Predictions of a model fitted to DFT for materials that may not exist (not calculations).

Task: estimate the ML-r²SCAN with HSE06 band edges result for NbRh on AlN(0001) (remark: this method failed a lab check).
Answer: n-type SBH 2.87 eV

Q: What does ML-r²SCAN with HSE06 band edges give for 6H-SiC(0001) contacted by Mo₃Si (remark: this method failed a lab check)?
A: The n-type SBH is 0.94 eV.

Task: estimate the ML-r²SCAN with HSE06 band edges result for 4H-SiC(0001) contacted by OsB₂ (remark: this method failed a lab check).
Answer: n-type SBH 1.68 eV

Task: estimate the ML-r²SCAN with HSE06 band edges result for 6H-SiC(000-1) contacted by LaCu₂ (remark: this method failed a lab check).
Answer: n-type SBH 1.99 eV

Q: What does ML-r²SCAN with HSE06 band edges give for c-BN(001) contacted by Cd (remark: this method failed a lab check)?
A: The n-type SBH is 3.15 eV.

Task: estimate the ML-r²SCAN with HSE06 band edges result for InAlAs₂(110) contacted by Ni₃Ge (remark: this method failed a lab check).
Answer: n-type SBH 0.47 eV

Q: What does ML-r²SCAN with HSE06 band edges give for Si(001) contacted by VIr₃, with interfacial As (remark: this method failed a lab check)?
A: The n-type SBH is 0.55 eV.

Q: What does ML-r²SCAN with HSE06 band edges give for Ti2Pd3 on GaAs(001) (remark: this method failed a lab check)?
A: The n-type SBH is 0.60 eV.

Task: estimate the ML-r²SCAN with HSE06 band edges result for InAlAs₂(001) contacted by ScAl₃ (remark: this method failed a lab check).
Answer: n-type SBH 0.34 eV

Q: What does ML-r²SCAN with HSE06 band edges give for ZnO(000-1) contacted by Ni₃Sn₄ (remark: this method failed a lab check)?
A: The n-type SBH is 0.20 eV.

Q: What does ML-r²SCAN with HSE06 band edges give for Ge(111) contacted by YRh (remark: this method failed a lab check)?
A: The n-type SBH is 0.38 eV.

Task: estimate the ML-r²SCAN with HSE06 band edges result for Si(111) contacted by TiRu, with interfacial Y (remark: this method failed a lab check).
Answer: n-type SBH 0.34 eV

Task: estimate the ML-r²SCAN with HSE06 band edges result for 6H-SiC(0001) contacted by RuB₂ (remark: this method failed a lab check).
Answer: n-type SBH 1.32 eV

Q: What does ML-r²SCAN with HSE06 band edges give for BeTe(001) contacted by YC₂ (remark: this method failed a lab check)?
A: The n-type SBH is 1.32 eV.

Q: What does ML-r²SCAN with HSE06 band edges give for InAlP₂(001) contacted by NbRh₃ (remark: this method failed a lab check)?
A: The n-type SBH is 1.06 eV.

Task: estimate the ML-r²SCAN with HSE06 band edges result for TaAl3 on Ga2AsSb(001) (remark: this method failed a lab check).
Answer: n-type SBH 0.03 eV

Q: What does ML-r²SCAN with HSE06 band edges give for c-BN(001) contacted by V₂C (remark: this method failed a lab check)?
A: The n-type SBH is 3.04 eV.

Q: What does ML-r²SCAN with HSE06 band edges give for BP(110) contacted by RhBi₂ (remark: this method failed a lab check)?
A: The n-type SBH is 1.29 eV.

Q: What does ML-r²SCAN with HSE06 band edges give for LuB2 on CdZnTe2(110) (remark: this method failed a lab check)?
A: The n-type SBH is 0.52 eV.

Q: What does ML-r²SCAN with HSE06 band edges give for F-terminated diamond(001) contacted by WIr₃ (remark: this method failed a lab check)?
A: The n-type SBH is 1.60 eV.

Q: What does ML-r²SCAN with HSE06 band edges give for Ni3B on Si(110) (remark: this method failed a lab check)?
A: The n-type SBH is 0.55 eV.

Q: What does ML-r²SCAN with HSE06 band edges give for SiGe(001) contacted by Rh₂Sn (remark: this method failed a lab check)?
A: The n-type SBH is 0.78 eV.

Q: What does ML-r²SCAN with HSE06 band edges give for Si(001) contacted by Co₂Si, with interfacial As (remark: this method failed a lab check)?
A: The n-type SBH is 0.46 eV.

Task: estimate the ML-r²SCAN with HSE06 band edges result for H-terminated diamond(111) contacted by Sc₃FeC₄ (remark: this method failed a lab check).
Answer: n-type SBH 4.55 eV

Task: estimate the ML-r²SCAN with HSE06 band edges result for ZnO(000-1) contacted by PtIn₂ (remark: this method failed a lab check).
Answer: n-type SBH 0.52 eV

Q: What does ML-r²SCAN with HSE06 band edges give for diamond(001) contacted by RhPb₂ (remark: this method failed a lab check)?
A: The n-type SBH is 4.39 eV.

Q: What does ML-r²SCAN with HSE06 band edges give for AlGaAs₂(110) contacted by Ta₂AlC (remark: this method failed a lab check)?
A: The n-type SBH is 0.53 eV.

Task: estimate the ML-r²SCAN with HSE06 band edges result for InAlP₂(001) contacted by RhSn (remark: this method failed a lab check).
Answer: n-type SBH 1.19 eV

Task: estimate the ML-r²SCAN with HSE06 band edges result for Fe3N on 3C-SiC(001) (remark: this method failed a lab check).
Answer: n-type SBH 0.35 eV

Task: estimate the ML-r²SCAN with HSE06 band edges result for Si(111) contacted by Cu₃Se₂, with interfacial Ag (remark: this method failed a lab check).
Answer: n-type SBH 0.52 eV

Task: estimate the ML-r²SCAN with HSE06 band edges result for AlAs(110) contacted by Sc₃CoC₄ (remark: this method failed a lab check).
Answer: n-type SBH 0.62 eV

Q: What does ML-r²SCAN with HSE06 band edges give for 4H-SiC(0001) contacted by YGe (remark: this method failed a lab check)?
A: The n-type SBH is 1.15 eV.